## Te2SO3 (space group P1)
ML-r2SCAN meta-GGA results
direction-averaged phonon thermal conductivity of the isotopically pure crystal at room temperature from the Boltzmann transport equation with r2SCAN: 1.08 W/(m K)

## InGa2S4 (space group P4/nnc), 300 K
ML-r2SCAN meta-GGA results
lattice thermal conductivity without isotope scattering: 2.52 W/(m K)

## SnGe2O6 (space group C2)
ML-r2SCAN meta-GGA results
direction-averaged phonon thermal conductivity of the isotopically pure crystal at room temperature from the Boltzmann transport equation with r2SCAN: 3.3 W/(m K)

## YNbRh2Bi2 (space group Pmn21), temperature: 300
ML-r2SCAN meta-GGA results
direction-averaged phonon thermal conductivity of the isotopically pure crystal at room temperature from the Boltzmann transport equation with r2SCAN: 6.2 W/(m K)

## NaCaSiS3(SH) (space group R-3), 300 K
ML-r2SCAN meta-GGA results
lattice thermal conductivity without isotope scattering: 1.11 W/(m K)

## SrNd2Se4 (space group P2/m)
ML-r2SCAN+rVV10 results
direction-averaged phonon thermal conductivity of the isotopically pure crystal at room temperature from the Boltzmann transport equation with r2SCAN: 3.8 W/(m K)

## ordered Hg0.5Cd0.5In2Se4 (space group F-43m)
ML-r2SCAN+rVV10 results
direction-averaged phonon thermal conductivity of the isotopically pure crystal at room temperature from the Boltzmann transport equation with r2SCAN: 1.43 W/(m K)

## PtGaS2 (space group P42/m), at 300 K
ML-r2SCAN+rVV10 results
lattice thermal conductivity without isotope scattering: 9.2 W/(m K)

## Sc4MnBiAuS9 (space group P-1), temperature: 300
ML-r2SCAN+rVV10 results
direction-averaged phonon thermal conductivity of the isotopically pure crystal at room temperature from the Boltzmann transport equation with r2SCAN: 1.47 W/(m K)

## SnGe2B2S3O3 (space group Cm)
ML-r2SCAN+rVV10 results
direction-averaged phonon thermal conductivity of the isotopically pure crystal at room temperature from the Boltzmann transport equation with r2SCAN: 3.3 W/(m K)

## Fr3CsRb8B4Se12 (space group Pnma), 300 K
ML-r2SCAN meta-GGA results
lattice thermal conductivity without isotope scattering: 0.240 W/(m K)

## Na2LiAlP2 (space group Ibam)
ML-r2SCAN meta-GGA results
direction-averaged phonon thermal conductivity of the isotopically pure crystal at room temperature from the Boltzmann transport equation with r2SCAN: 3.20 W/(m K)

## CsTl3Sn4S6 (space group P2_1), 300 K
ML-r2SCAN+rVV10 results
lattice thermal conductivity without isotope scattering: 0.36 W/(m K)

## Y3BiO6 (space group R-3)
ML-r2SCAN meta-GGA results
direction-averaged phonon thermal conductivity of the isotopically pure crystal at room temperature from the Boltzmann transport equation with r2SCAN: 3.3 W/(m K)

## BeZnO2 (space group Pnma)
ML-r2SCAN meta-GGA results
direction-averaged phonon thermal conductivity of the isotopically pure crystal at room temperature from the Boltzmann transport equation with r2SCAN: 11.8 W/(m K)

## CdZn2Se3 (space group Cc)
ML-r2SCAN meta-GGA results
direction-averaged phonon thermal conductivity of the isotopically pure crystal at room temperature from the Boltzmann transport equation with r2SCAN: 6.4 W/(m K)

## HoScS3 (space group Pnma), 300 K
ML-r2SCAN meta-GGA results
lattice thermal conductivity without isotope scattering: 1.91 W/(m K)

## K2Ag2TiS4 (space group C222), 300 K
ML-r2SCAN+rVV10 results
lattice thermal conductivity without isotope scattering: 0.63 W/(m K)

## C4H4N6O2 (space group P2_1/c), 300 K
ML-r2SCAN meta-GGA results
lattice thermal conductivity without isotope scattering: 2.87 W/(m K)

## ordered Zn0.4Cd0.6Te0.2S0.8 (space group I-4m2)
ML-r2SCAN meta-GGA results
direction-averaged phonon thermal conductivity of the isotopically pure crystal at room temperature from the Boltzmann transport equation with r2SCAN: 4.6 W/(m K)

## BaEr2InGeS5 (space group P2_1/m), 300 K
ML-r2SCAN+rVV10 results
lattice thermal conductivity without isotope scattering: 1.22 W/(m K)

## KScO2 (space group P6_3/mmc)
ML-r2SCAN meta-GGA results
direction-averaged phonon thermal conductivity of the isotopically pure crystal at room temperature from the Boltzmann transport equation with r2SCAN: 10.8 W/(m K)

## NaCoTi3O8 (space group Cm)
ML-r2SCAN meta-GGA results
direction-averaged phonon thermal conductivity of the isotopically pure crystal at room temperature from the Boltzmann transport equation with r2SCAN: 5.1 W/(m K)

## Cr9W5O24 (space group P-1), 300 K
ML-r2SCAN+U results
lattice thermal conductivity without isotope scattering: 12.0 W/(m K)

## ordered Ga0.125In0.875P (space group F-43m)
ML-r2SCAN+rVV10 results
direction-averaged phonon thermal conductivity of the isotopically pure crystal at room temperature from the Boltzmann transport equation with r2SCAN: 45 W/(m K)

## Er3InS6 (space group P2_1/m)
ML-r2SCAN+rVV10 results
direction-averaged phonon thermal conductivity of the isotopically pure crystal at room temperature from the Boltzmann transport equation with r2SCAN: 1.91 W/(m K)

## YAl2Te3Cl3 (space group P-3m1), 300 K
ML-r2SCAN+rVV10 results
lattice thermal conductivity without isotope scattering: 2.53 W/(m K)

## Al2Zn5Te2S6 (space group P2)
ML-r2SCAN+rVV10 results
direction-averaged phonon thermal conductivity of the isotopically pure crystal at room temperature from the Boltzmann transport equation with r2SCAN: 8.8 W/(m K)

## ordered Mg0.75Zn0.25Se0.125S0.875 (space group I4/mmm)
ML-r2SCAN meta-GGA results
direction-averaged phonon thermal conductivity of the isotopically pure crystal at room temperature from the Boltzmann transport equation with r2SCAN: 5.0 W/(m K)

## SrGa4P6 (space group C2/c)
ML-r2SCAN meta-GGA results
direction-averaged phonon thermal conductivity of the isotopically pure crystal at room temperature from the Boltzmann transport equation with r2SCAN: 5.6 W/(m K)

## Sc2Lu4O9 (space group P-3c1), at 300 K
ML-r2SCAN meta-GGA results
lattice thermal conductivity without isotope scattering: 7.7 W/(m K)

## Cu5Ag4B2F20 (space group P-1), 300 K
ML-r2SCAN+U results
lattice thermal conductivity without isotope scattering: 0.62 W/(m K)